K2Mg(H2P2O7)2·2H2O (space group #2); ML-r²SCAN+U and HSE06; electronic part of the relative permittivity (εel) 2.2
strontium molybdate(VI) (SrMoO4) (space group #88), substitutional nitrogen on the oxygen site; ML-r²SCAN with HSE06 band edges (remark: further charges may be stable); transition level ε(+/0) measured from the VBM 2.0 eV
PtCoO2 on Ge(111); ML-r²SCAN with HSE06 band edges (remark: this method failed a lab check); electron injection barrier 0.4 eV
BaBeGeTe4 (space group Ama2), (110) surface; ML-r²SCAN+rVV10; valence band maximum below the vacuum level 5.4 eV
LaAl2AmO6 (space group #44), (001) face, from the bulk band edges; ML-hybrid DFT (HSE06); valence band maximum below the vacuum level 5.6 eV
Sb3Rh2Au3S12 (space group #150), vacancy-mediated sulfur self-diffusion, ion charge: -2, path: the easiest; ML-HSE06 on a learned potential's paths; migration energy ΔEm 1.1 eV
scandium (Sc) (space group #194), dilute Zr impurity; ML-DFT (r2SCAN); heat of solution ΔH_sol from the pure element 0.3 eV
ZrPt3 (space group #59), (201) face; ML-r²SCAN+rVV10; E_vac − EF 4.9 eV
Ba4SiB4WO15 (space group #15); ML-DFT (r2SCAN); electronic part of the relative permittivity (εel) 3.1
manganese(II) selenite (MnSeO3) (space group #11); ML-r²SCAN and r²SCAN+rVV10; static relative permittivity 10
PbZrO3/KTaxNb1−xO3 (x = 0.75) interface, pseudomorphic on PrScO3(001); an ML model of a dielectric-dependent hybrid+SOC (remark: this method failed a lab check); valence band offset Ev(first layer) − Ev(second layer) 0.9 eV
SrVO3 (space group P21/c), O migration by the vacancy mechanism, charge: -2, path: the easiest; ML-r²SCAN+U on a learned potential's paths; migration energy ΔEm 0.4 eV